Estimates for ideal, clean interfaces

compound & method & work of separation W$_{sep}$ [J m-2] \\
\hline
Cu3Au-type PaIr$_{3}$(100)/monoclinic Sr$_{2}$Ru$_{3}$O$_{10}$(10$\bar{1}$) & ML-predicted r2SCAN+rVV10 & 4.57 \\